Calculated results with some random noise added

* monoclinic HfO2 (space group P21/c), Ca on Hf's site next to W on Hf's site: approximate HSE06 (remark: the host may rearrange around Ca_Hf–W_Hf(+3); the host may rearrange around Ca_Hf–W_Hf(+2)) transition level above valence band (+3/+2) 0.5 eV
* HfZrO4 (space group Pc), Sc on Hf's site next to a vacancy of O, an ordered alloy: approximate HSE06 transition level above valence band (0/-1) 4.03 eV
* wurtzite GaN (space group P63mc, hexagonal), native N interstitial: approximate HSE06 transition level above valence band (0/-1) 3.29 eV
* baddeleyite (ZrO2), Si replacing Zr neighboring a F interstitial: approximate HSE06 (remark: Si_Zr–F_i(+1) can rearrange into a lower defect; the host may rearrange around Si_Zr–F_i(0); Si_Zr–F_i can rearrange into a lower defect; the host may rearrange around Si_Zr–F_i(+1)) transition level above valence band (+1/0) 0.28 eV